MgSi2Sm2 (P4/mbm) exhibits an ML-estimated Debye temperature of 380 K. The ML-estimated Debye temperature of Cs2ZnS2 is usually quoted as 170 K.